{"formula": "Rb2KTlBr6", "sg": "Fm-3m", "xc": "ML-r2SCAN+rVV10 shifted to the HSE06 gap", "ideal PCE at 0.5 μm absorber thickness (direct transitions only) [%]": 5.5}